# Learned estimates of DFT results for real and hypothetical materials (not simulated directly)

## MoSi2-type TaNi$_{2}$(001)/trigonal SrMg$_{2}$As$_{2}$(0001)
ML-r2SCAN+rVV10 with HSE06 band edges results
remark: this method failed a lab check
φ$_{Bn}$: 0.58 eV

## YAl7N8 [Cm], S on N's site
ML-r2SCAN with HSE06 band edges results
remark: further charges may be stable
(0/-) thermodynamic transition level above the valence band edge: 4.41 eV

## (010)-oriented LaAu$_{2}$H$_{6}$ surface [No. 12]
ML-r2SCAN meta-GGA results
surface energy γ: 0.33 J/m^2

## amorphous HfN$_{0.52}$O$_{1.22}$/GaN
ML-r2SCAN with hybrid band edges results
remark: a learned potential made the glass; this method failed a lab check
conduction band offset (insulator relative to the semiconductor): 1.09 eV

## amorphous 61.6HfO$_{2}$–25.8Lu$_{2}$O$_{3}$–12.6TiO$_{2}$ (mol%)
ML-r2SCAN+rVV10 results
remark: a learned potential made the glass
formation energy: -3.72 eV/atom

## amorphous 29Ta$_{2}$O$_{5}$–37.4HfO$_{2}$–33.5TiO$_{2}$ (mol%)
ML-r2SCAN+rVV10 results
remark: a learned potential made the glass
density: 7.32 g cm⁻³

## 1L PtS$_{2}$/Ir(110)
ML-r2SCAN+rVV10 with HSE06 band edges results
remark: this method failed a lab check
φ$_{Bn}$: 1.27 eV

## amorphous Fe33Hf31Ta22Ti14 oxide
ML-r2SCAN with HSE06's shift results
remark: a learned potential made the glass; this method failed a lab check
estimated E$_{g}$ (Tauc): 4.22 eV

## Pt(111)/KBr(110) interface
ML-r2SCAN+rVV10 with HSE06 band edges results
φ$_{Bn}$: 2.92 eV

## (31$\bar{2}$)-oriented ScHfPd$_{4}$ surface [No. 12]
an ML model of the study of adsorption in HSE06 (starting from r2SCAN's structures) results
E$_{ad}$ of O using HSE06: -1.27 eV

## PbCr$_{7}$(MoO$_{4}$)$_{8}$(OH)$_{7}$·H$_{2}$O [No. 1]
ML-r2SCAN+U+rVV10 results
compression modulus: 79 GPa

## Os$_{3}$Ir gate on amorphous ZrO$_{2}$
ML-r2SCAN meta-GGA results
remark: a learned potential made the glass; this method failed a lab check
eWF: 4.55 eV

## amorphous Al52Si38Ti10 oxide
ML-r2SCAN with HSE06's shift results
remark: a learned potential made the glass; this method failed a lab check
estimated E$_{g}$ (Tauc): 4.43 eV

## (100)-oriented silver bromide surface [No. 15]
ML-r2SCAN+rVV10 results
E$_{vac}$ − E$_{VBM}$: 5.95 eV

## Ca$_{4}$IrSn [No. 15]
ML-r2SCAN meta-GGA results
ΔE$_{f}$: -0.52 eV/atom

## Al2BeSiSe4 [P-1]
ML-r2SCAN meta-GGA results
compression modulus: 28.6 GPa

## SrAl2GeS6 [P1]
ML-r2SCAN meta-GGA results
static dielectric constant ε$_{0}$: 12.6

## (001)-oriented Sr$_{6}$Ca$_{2}$Mg$_{3}$AgSn$_{18}$ surface [No. 63]
ML-r2SCAN meta-GGA results
surface energy γ: 0.56 J/m^2

## junction between In$_{0.3125}$Al$_{0.6875}$As$_{0.1875}$P$_{0.8125}$ and Cd$_{0.5625}$Zn$_{0.4375}$S, coherently strained to (001)-oriented GaAs
ML-HSE06 + spin-orbit coupling results
remark: this method failed a lab check
conduction band offset of the second layer with respect to the first layer: -0.45 eV

## AgCu$_{2}$PS$_{4}$ [No. 121]
ML-r2SCAN+rVV10 results
isotropic average of the lattice thermal conductivity tensor at 300 K without isotopic disorder (phonon Boltzmann equation, r2SCAN meta-GGA): 1.05 W m-1 K-1

## LiAu3Ga [P21/m], (11-2) surface
ML-r2SCAN meta-GGA results
surface energy γ: 0.74 J/m^2

## Fm-3m Au(110) on R-3c ZnCO3(10-14)
ML-r2SCAN+rVV10 with HSE06 band edges results
remark: this method failed a lab check
φ$_{Bn}$: 2.68 eV

## a-Si$_{11}$S$_{89}$
ML-HSE06 hybrid DFT results
remark: a learned potential made the glass
estimated energy gap excluding band tails: 3.42 eV

## (001)-oriented Mg$_{2}$HgTe$_{3}$ surface [No. 44]
ML-r2SCAN+rVV10 results
surface energy γ: 0.40 J/m^2

## (001)-oriented Y$_{3}$Ru$_{2}$Si$_{3}$ surface [No. 63]
ML-r2SCAN meta-GGA results
work function: 3.01 eV

## Mg3ZrPd12 [P4/mmm]
ML-r2SCAN meta-GGA results
ħω_p: 4.15 eV

## 1L Sb$_{2}$Te$_{3}$/Pt$_{3}$Sn(111)
ML-r2SCAN+rVV10 results
unrelaxed work of separation W$_{sep}$: 1.30 J/m^2

## amorphous Fe51P16Co24Sc9
ML-r2SCAN meta-GGA results
remark: a learned potential made the glass
formation energy: -0.20 eV/atom

## (011)-oriented BaCdP$_{4}$O$_{12}$ surface [No. 2]
ML-r2SCAN meta-GGA results
E$_{vac}$ − E$_{VBM}$: 7.61 eV

## amorphous As20Ge19S61
ML-r2SCAN+rVV10 results
remark: a learned potential made the glass
density: 2.92 g cm⁻³

## Mg$_{3}$AgAl [No. 63]
ML-r2SCAN meta-GGA results
ħω_p: 6.27 eV

## a-Ge$_{32}$Te$_{42}$Se$_{26}$
ML-r2SCAN+rVV10 results
remark: a learned potential made the glass
formation energy: -0.04 eV/atom